Estimates for ideal, clean interfaces

fcc Rh(111)/post-perovskite CaPtO₃(001) by ML-predicted r2SCAN+rVV10 (remark: this method failed a lab check: work of separation) -> interfacial work of separation 1.67 J/m2
cubic HoTl(110)/hexagonal Zn(0001) by ML-predicted r2SCAN+rVV10 -> interfacial work of separation 1.65 J/m2
tetragonal NbPd₃(001)/orthorhombic SrNbO₃(010) by ML-predicted r2SCAN+rVV10 -> interfacial work of separation 3.17 J/m2
tetragonal CrO₂(110)/orthorhombic Cs₂P₃(001) by ML-predicted r2SCAN+rVV10 (remark: this method failed a lab check: work of separation) -> interfacial work of separation 0.98 J/m2
tetragonal AgTaF₆(001)/rhombohedral MgCN₂(011̄2) by ML-predicted r2SCAN+rVV10 -> interfacial work of separation 0.66 J/m2
In(101) on PdCoO2(01−11) (delafossite structure) by ML-predicted r2SCAN+rVV10 (remark: this method has passed no lab check, and failed one on pairs that react) -> interfacial work of separation 2.02 J/m2
I41/amd Sn(110) on Fm-3m Pd(100) by ML-predicted r2SCAN+rVV10 -> interfacial work of separation 3.41 J/m2
hexagonal AlN(112̄0)/rock-salt NdN(100) by ML-predicted r2SCAN+rVV10 -> interfacial work of separation 2.42 J/m2
cubic ScPt(110)/tetragonal Dy₂O₂Te(103) by ML-predicted r2SCAN+rVV10 (remark: this method failed a lab check: work of separation) -> interfacial work of separation 1.54 J/m2
layered antiperovskite Na₄OI₂(001)/hexagonal MoS₂(0001) by ML-predicted r2SCAN+rVV10 -> interfacial work of separation 0.24 J/m2
P213 CoSi(100) on R3m GeTe(11-20) by ML-predicted r2SCAN+rVV10 (remark: this method failed a lab check: work of separation) -> interfacial work of separation 1.5 J/m2
face-centered cubic Ag(100)/rocksaline MgMoN₂(0001) by ML-predicted r2SCAN+rVV10 (remark: this method failed a lab check: work of separation) -> interfacial work of separation 1.82 J/m2
cubic Sc₃InN(110)/orthorhombic AlInN₂(010) [wurtzite (10-10)] by ML-predicted r2SCAN+rVV10 (remark: this method failed a lab check: work of separation) -> interfacial work of separation 2.62 J/m2
hexagonal Tm(0001)/hexagonal Hf(101̄1) by ML-predicted r2SCAN+rVV10 -> interfacial work of separation 3.1 J/m2
cubic Cs₂SnCl₆(110)/cubic PbS(111) by ML-predicted r2SCAN+rVV10 -> interfacial work of separation 0.15 J/m2
hexagonal HfB₂(101̄1)/trigonal Ti₂O(101̄0) by ML-predicted r2SCAN+rVV10 -> interfacial work of separation 4.49 J/m2
Pm-3n V3Si(110) on Immm Ti3B4(001) by ML-predicted r2SCAN+rVV10 -> interfacial work of separation 4.54 J/m2
Fm-3m LaH2(110) on Pbam Bi2Al4O9(010) by ML-predicted r2SCAN+rVV10 (remark: this method failed a lab check: work of separation) -> interfacial work of separation 1.05 J/m2
tetragonal W₂B(211)/α-W(110) by ML-predicted r2SCAN+rVV10 -> interfacial work of separation 6.29 J/m2
hexagonal NbSe₂(0001)/TiSi₂(010) [Cmcm] by ML-predicted r2SCAN+rVV10 -> interfacial work of separation 1.89 J/m2
L12 VIr₃(110)/hexagonal Nb₂GaC(101̄0) by ML-predicted r2SCAN+rVV10 -> interfacial work of separation 3.26 J/m2
tetragonal Cs₂HgO₂(001)/rhombohedral CuFeO₂(011̄2) by ML-predicted r2SCAN+rVV10 -> interfacial work of separation 0.37 J/m2
Fm-3m TbTe(100) on Cmcm HfGe2(010) by ML-predicted r2SCAN+rVV10 -> interfacial work of separation 1.44 J/m2
P-6m2 MoC(10-10) on P63/mmc Os(10-10) by ML-predicted r2SCAN+rVV10 -> interfacial work of separation 5.69 J/m2
Fm-3m Co2MnSn(111) on Pm-3m LaCd(111) by ML-predicted r2SCAN+rVV10 -> interfacial work of separation 3.2 J/m2
tetragonal TiGa₃(001)/tetragonal Ta₂Se(001) by ML-predicted r2SCAN+rVV10 -> interfacial work of separation 1.04 J/m2
cubic Fe(110)/tetragonal TiGa₃(101) by ML-predicted r2SCAN+rVV10 -> interfacial work of separation 3.84 J/m2
cubic PrB₆(111)/rhombohedral Ba₃Nb₂O₈(0001) by ML-predicted r2SCAN+rVV10 (remark: this method failed a lab check: work of separation) -> interfacial work of separation 0.77 J/m2
I4/mmm TiAl3(112) on C2/m Pt3Si(10-1) by ML-predicted r2SCAN+rVV10 -> interfacial work of separation 3.62 J/m2
Pt(111) on TiAl-ended Ti3AlN(111) (antiperovskite structure) by ML-predicted r2SCAN+rVV10 (remark: this method has passed no lab check, and failed one on pairs that react) -> interfacial work of separation 5.85 J/m2
cubic Ir(110)/orthorhombic SiS₂(100) by ML-predicted r2SCAN+rVV10 (remark: this method failed a lab check: work of separation) -> interfacial work of separation 1.09 J/m2
orthorhombic SrZrO₃(010)/monoclinic Ga₄GeO₈(001) by ML-predicted r2SCAN+rVV10 -> interfacial work of separation 2.05 J/m2